Task: estimate the ML-r2SCAN result for Fe<sub>74</sub>Ni<sub>26</sub> amorphous alloy (remark: a learned potential made the glass; the modulus is about 15% above a fully relaxed glass's).
Answer: Young's modulus 146 GPa

Q: What does ML-r2SCAN+rVV10 give for a-W<sub>0.85</sub>Ta<sub>0.15</sub>O<sub>2.925</sub> (remark: a learned potential made the glass)?
A: The Young's modulus is 42.8 GPa.

Task: estimate the ML-r2SCAN+rVV10 result for a-In<sub>0.61</sub>Zn<sub>0.19</sub>Sn<sub>0.14</sub>Si<sub>0.06</sub>O<sub>1.505</sub> (remark: a learned potential made the glass).
Answer: Young's modulus 106 GPa

Task: estimate the ML-r2SCAN+rVV10 result for amorphous Si85Ta15 oxynitride with 80% N (remark: a learned potential made the glass).
Answer: Young's modulus 202 GPa